Surrogate-model predictions

At the surrogate r2SCAN+rVV10 level, fcc Al (110)/orthorhombic Ag<sub>2</sub>SO<sub>4</sub> (001) (remark: this method failed a lab check: work of separation) shows a W<sub>sep</sub> of 1.89 J m-2.
At the surrogate r2SCAN+rVV10 level, tetragonal WB (001)/cubic CdTe (100) (remark: this method failed a lab check: work of separation) shows a W<sub>sep</sub> of 1.25 J m-2.
According to surrogate r2SCAN+rVV10, cubic Ir (100)/hexagonal Hf<sub>5</sub>Si<sub>3</sub> (0001) has a W<sub>sep</sub> of 5.43 J m-2.
According to surrogate r2SCAN+rVV10, cubic PbS (111)/rhombohedral NaRhO<sub>2</sub> (10-14) has a W<sub>sep</sub> of 0.61 J m-2.
According to surrogate r2SCAN+rVV10, Pbcn W2C(101) on I41/amd YPO4(100) (remark: this method failed a lab check: work of separation) has a W<sub>sep</sub> of 1.53 J m-2.
According to surrogate r2SCAN+rVV10, hexagonal Be (0001)/tetragonal Sr<sub>4</sub>P<sub>2</sub>O (001) (remark: this method failed a lab check: work of separation) has a W<sub>sep</sub> of 0.98 J m-2.
At the surrogate r2SCAN+rVV10 level, rhombohedral Sb (0001)/cubic CdSe (111)A (remark: this method failed a lab check: work of separation) shows a W<sub>sep</sub> of 0.38 J m-2.
According to surrogate r2SCAN+rVV10, A15 Nb<sub>3</sub>Te (110)/orthorhombic BiVO<sub>4</sub> (010) (remark: this method failed a lab check: work of separation) has a W<sub>sep</sub> of 2.69 J m-2.
According to surrogate r2SCAN+rVV10, Ccce AuSn4(001) on R-3c Ni3C(01-12) has a W<sub>sep</sub> of 3.15 J m-2.
At the surrogate r2SCAN+rVV10 level, tetragonal TiAlN<sub>2</sub> (110) [rock salt (100)]/defect chalcopyrite ZnIn<sub>2</sub>Se<sub>4</sub> (100) (remark: this method failed a lab check: work of separation) shows a W<sub>sep</sub> of 0.87 J m-2.
At the surrogate r2SCAN+rVV10 level, α-V<sub>2</sub>C (010)/rhombohedral FeBO<sub>3</sub> (10-11) (remark: this method failed a lab check: work of separation) shows a W<sub>sep</sub> of 2.99 J m-2.
According to surrogate r2SCAN+rVV10, Pm-3m Pd3Sn(100) on Pnnm PtGe2(110) has a W<sub>sep</sub> of 3.21 J m-2.